Estimated by a model fitted to DFT

ML-predicted r²SCAN+rVV10 predicts that cubic V₃Sb (100) deposited on rhombohedral BaTiF₆ (011̄2) (remark: this method failed a lab check: work of separation) has a W_sep of 1.1 J m-2.
ML-predicted r²SCAN+rVV10 predicts that tetragonal MgH₂ (110) deposited on cubic FeSi (110) has a W_sep of 1.3 J m-2.
ML-predicted r²SCAN+rVV10 predicts that NiAs-type RhTe (101̄0) deposited on hexagonal Ta₄AlC₃ (0001) has a W_sep of 3.2 J m-2.
ML-predicted r²SCAN+rVV10 gives L12 ThRh₃ (100) deposited on hexagonal NbN (101̄2) a W_sep of 5.4 J m-2.
ML-predicted r²SCAN+rVV10 gives orthorhombic YGe₃ (001) deposited on orthorhombic Rb₂Se₃ (110) (remark: this method failed a lab check: work of separation) a W_sep of 0.8 J m-2.
ML-predicted r²SCAN+rVV10 gives cubic MgSe (100) deposited on cubic ZnSe (110) a W_sep of 0.6 J m-2.
ML-predicted r²SCAN+rVV10 predicts that cubic TmAu (100) deposited on trigonal Li₂CeP₂ (0001) (remark: this method failed a lab check: work of separation) has a W_sep of 1.6 J m-2.
ML-predicted r²SCAN+rVV10 predicts that Si-terminated CoSi (111) with a Hf (0001) overlayer (remark: this method has passed no lab check, and failed one on pairs that react) has a W_sep of 4.6 J m-2.
ML-predicted r²SCAN+rVV10 gives hexagonal Mg (101̄0) deposited on cubic BaZrO₃ (110) (remark: this method failed a lab check: work of separation) a W_sep of 1.1 J m-2.
ML-predicted r²SCAN+rVV10 gives rhombohedral LiPb (112̄0) deposited on hexagonal CdSe (112̄0) (remark: this method failed a lab check: work of separation) a W_sep of 0.6 J m-2.
ML-predicted r²SCAN+rVV10 predicts that tetragonal CuInS₂ (101) deposited on cubic RbH (110) has a W_sep of 1.1 J m-2.
ML-predicted r²SCAN+rVV10 gives cubic CoAl (110) deposited on L-Mg₂NF (001) (remark: this method failed a lab check: work of separation) a W_sep of 1.4 J m-2.
ML-predicted r²SCAN+rVV10 predicts that rhombohedral LaCuO₂ (011̄2) deposited on tetragonal AlInAs₂ (001) [zincblende (100)] has a W_sep of 0.9 J m-2.
ML-predicted r²SCAN+rVV10 gives tetragonal BaNb₇O₉ (001) deposited on cubic GaP (110) (remark: this method failed a lab check: work of separation) a W_sep of 0.7 J m-2.
ML-predicted r²SCAN+rVV10 gives cubic CoSi (111) deposited on orthorhombic Pt₂Ge₃ (100) a W_sep of 3.6 J m-2.
ML-predicted r²SCAN+rVV10 predicts that La-terminated La₂SiO₅ (010) with a Mg (0001) overlayer (remark: this method failed a lab check: a work of adhesion's change between two substrates) has a W_sep of 0.8 J m-2.
ML-predicted r²SCAN+rVV10 gives rhombohedral KBrO₃ (112̄0) deposited on B1 LiF (100) a W_sep of 0.3 J m-2.
ML-predicted r²SCAN+rVV10 gives cubic Mo₃Ge (100) deposited on hexagonal CaIn₂P₂ (0001) (remark: this method failed a lab check: work of separation) a W_sep of 2.7 J m-2.
ML-predicted r²SCAN+rVV10 predicts that rutile-type CoF₂ (100) deposited on hexagonal WSe₂ (0001) has a W_sep of 0.3 J m-2.
ML-predicted r²SCAN+rVV10 gives ζ-Fe2N-type V₂C (111) deposited on tetragonal Mo₅Ge₃ (110) a W_sep of 4.3 J m-2.
ML-predicted r²SCAN+rVV10 predicts that Pm-3m TmIn3(110) on P63/mmc Re(10-10) has a W_sep of 3.3 J m-2.
ML-predicted r²SCAN+rVV10 predicts that F-43m BeTe(110) on R-3m KBiS2(10-14) has a W_sep of 0.4 J m-2.
ML-predicted r²SCAN+rVV10 predicts that Al(001) on PdCoO2(01−12) (delafossite structure) (remark: this method has passed no lab check, and failed one on pairs that react) has a W_sep of 2.8 J m-2.
ML-predicted r²SCAN+rVV10 gives orthorhombic Pd₇Se₄ (010) deposited on pyrochlore Gd₂Ti₂O₇ (110) (remark: this method failed a lab check: work of separation) a W_sep of 1 J m-2.